Estimated by a model fitted to DFT

- hexagonal La2O3 (P-3m1), nearest-neighbour pair of interstitial Be and the C-on-La substitution: ML-estimated HSE06 binding energy (positive if they attract) (C_La(-5) + Be_i(0) → C_La–Be_i(-5)) 2.05 eV
- diamond (C), V_C-F_i pair: estimated HSE06 energy released by the reaction v_C(+1) + F_i(-1) → v_C–F_i(0) 5.01 eV
- monoclinic HfO2 (P21/c), nearest-neighbour configuration of the Ca-on-Hf substitution and substitutional Li on the Hf site: surrogate HSE06 energy lowering upon pairing, Ca_Hf(-2) + Li_Hf(0) → Ca_Hf–Li_Hf(-2) 1.07 eV
- anatase TiO2, interstitial Cu atom and an extra Na atom between lattice sites on neighbouring sites: surrogate HSE06 complex binding energy for total charge +4 -0.14 eV
- wurtzite ZnO (P63mc), single S atom replacing O adjacent to Re substituting for Zn: estimated HSE06 binding energy (positive if they attract) (between neutral defects) 0.03 eV
- alpha-GaN, Sb on Ga's site next to a vacancy of Ga: ML-HSE06 association energy for Sb_Ga(+2) + v_Ga(-1) → Sb_Ga–v_Ga(+1) 1.54 eV
- monoclinic ZrO2, P atom occupying a Zr site beside a Nb atom occupying a Zr site: ML-predicted HSE06 charge-conserving binding energy for Nb_Zr(-1) + P_Zr(-3) → Nb_Zr–P_Zr(-4) -0.16 eV
- Hf0.5Zr0.5O2 in hafnia's polar orthorhombic form, with Hf and Zr in alternate (001) planes, Ta_Zr-W_Hf complex: ML-HSE06 binding energy for E_F pinned at mid-gap 0 eV
- beta-Ga2O3 (C2/m), complex of Cl in place of one O atom and W at a Ga site: surrogate HSE06 association energy for Cl_O(+1) + W_Ga(+1) → Cl_O–W_Ga(+2) -0.58 eV
- InGaZnO4 (P2/m), complex of the Li-on-Zn substitution and the Lu-on-Zn substitution at nearest-neighbour separation, an ordered alloy: ML-estimated HSE06 energy gain upon Li_Zn(0) + Lu_Zn(+1) → Li_Zn–Lu_Zn(+1) 0.18 eV
- Ge-I, vanadium on a lattice site neighboring tellurium on a lattice site: ML-estimated HSE06 hybrid DFT association energy (neutral defects, positive = bound) 1.88 eV
- low quartz (silica), silicon-site calcium next to a vanadium interstitial: surrogate HSE06 hybrid DFT pair binding energy for Ca(Si)′′ + vanadiumᵢ× -> (Ca(Si)-vanadiumᵢ)′′ (positive if bound) 0.91 eV